Rough figures, taken from calculations and perturbed at random

We ran approximate DFT-HSE06 on a Si–Si defect pair (Si_Ga–Si_Ga) in zinc-blende gallium phosphide (space group F-43m) and found that its binding energy (Si_Ga^{+} + Si_Ga^{+} → (Si_Ga-Si_Ga)^{2+}, positive if bound) is -0.2 eV.
We ran approximate DFT-HSE06 on a Be–O defect pair (Be_Si–O_i) in 4H-silicon carbide (space group P63mc) (remark: Be_Si–O_i can rearrange into a lower defect) and found that its binding energy (Be_Si^{-} + O_i^{+} → (Be_Si-O_i)^{0}, positive if bound) is 2.49 eV.
We ran approximate DFT-HSE06 on a La–Si defect pair (La_Zr–Si_Zr) in m-zirconia (remark: the host may rearrange around La_Zr–Si_Zr(+2); the host may rearrange around La_Zr(+1)) and found that its binding energy (La_Zr^{+} + Si_Zr^{+} → (La_Zr-Si_Zr)^{2+}, positive if bound) is 0.68 eV.
When a C–S defect pair (C_O–S_O) in alpha-quartz silica (space group P3221) is calculated with approximate DFT-HSE06, the binding energy (C_O^{0} + S_O^{0} → (C_O-S_O)^{0}, positive if bound) is 1.11 eV.
We ran approximate DFT-HSE06 on a F–vacancy defect pair (F_O–V_Ti) in rutile (titanium dioxide) (remark: sensitive to the host's soft mode; F_O–v_Ti can rearrange into a lower defect) and found that its binding energy (F_O^{+} + V_Ti^{4-} → (F_O-V_Ti)^{3-}, positive if bound) is 0.51 eV.
We ran approximate DFT-HSE06 on W on Hf's site next to a vacancy of O in HfZrO4 (space group Pc) (an ordered alloy) and found that its binding energy (W_Hf^{0} + V_O^{0} → (W_Hf-V_O)^{0}, positive if bound) is 0.83 eV.
We ran approximate DFT-HSE06 on an As-vacancy complex (As_Si–V_Si) in diamond cubic silicon (space group Fd-3m) (remark: the host may rearrange around v_Si(-2)) and found that its binding energy (As_Si^{+} + V_Si^{2-} → (As_Si-V_Si)^{-}, positive if bound) is 1.79 eV.
When a Be–F defect pair (Be_Ga–F_i) in wurtzite gallium nitride (space group P63mc) is calculated with approximate DFT-HSE06 (remark: Be_Ga–F_i can rearrange into a lower defect; F_i can rearrange into a lower defect), the binding energy (neutral defects, positive if bound) is 1.51 eV.